Rough figures, taken from calculations and perturbed at random.

The segregation energy per point defect obtained with approximate HSE06 (Ansatz, on a learned potential's structure, coarse mesh) for a Σ7(123) grain boundary in Ir with Cl for its tight atom is about -2.1 eV.
For the Al_Ti-La_Sr associate in tetragonal STO (remark: sensitive to the host's soft mode; the perfect host can distort, which the reference lacks), the pairing energy for neutral pair from neutral constituents (> 0 is attractive) at the approximate HSE06 level of theory is 3.0 eV.
Estimated ΔEm for 3D migration for diffusion of interstitial Ar in zinc-blende ZnS (net charge 0) (remark: The lowest form's or the saddle's largest moves, in the smaller cell and then in HSE06, add up to over 0.8 Å, so HSE06's value is less sure) (approximate r2SCAN): about 0.08 eV.
Entry for the Ga_Si-Cu_i associate in α-quartz silica (P3_221) (remark: the host may rearrange around Ga_Si–Cu_i(-2); the host may rearrange around Cu_i(-1)): approximate r2SCAN pairing energy for Ga_Si′ + Cu_i′ -> (Ga_Si–Cu_i)′′ (> 0 is attractive) = about 0.0 eV.
For the Mg_Cu-Zn_Cu associate in cuprite (copper(I) oxide) (remark: the host may rearrange around Mg_Cu–Zn_Cu(0)), approximate HSE06 gives the pairing energy for neutral pair from neutral constituents (> 0 is attractive) as 1.52 eV.
In approximate HSE06, the pairing energy for neutral pair from neutral constituents (> 0 is attractive) associated with the B_Ga-C_As associate in gallium arsenide (GaAs) is about -0.56 eV.
For reference, the approximate r2SCAN+rVV10 with HSE06 band edges Schottky barrier to the conduction band for a Co2Si(100) [Pnma] contact to AlP(110) [F-43m] (remark: this method failed a lab check: a barrier's change between two metals on one substrate) is about 0.97 eV.
For the O_N-Si_Al associate in aluminum nitride (AlN), we find the approximate PBE0 ε(0/−1) − Ev to be about 6.4 eV.
Turning to an AlxGa1−xSb (x = 0.5625)/AlxGa1−xSb (x = 0.0625) heterostructure, strained to AlP0.0625Sb0.9375 (001), the approximate HSE06 with spin–orbit coupling valence-band edge of the first layer above that of the second layer amounts to -0.22 eV.
